SnRh2Dy2 (Pmc21) by ML-DFT-r2SCAN → shear modulus 31.6 GPa
Ga2Co3Nb (P-3m1) by ML-DFT-r2SCAN → shear modulus 93 GPa
MoNa3O3N (P312) by ML-DFT-r2SCAN → shear modulus 21.6 GPa
Co4MnCr (C2/m) by ML-DFT-r2SCAN → shear modulus 88 GPa
Ni5H4(SiH4)2 (C2) by ML-r²SCAN+U → shear modulus 21.7 GPa
ScTh12B3P8 (I4/mmm) by ML-r²SCAN+rVV10 → shear modulus 59 GPa
Hf24Si15Bi (Imm2) by ML-DFT-r2SCAN → shear modulus 96 GPa
Pt6NiHf (P4/mmm) by ML-DFT-r2SCAN → shear modulus 93 GPa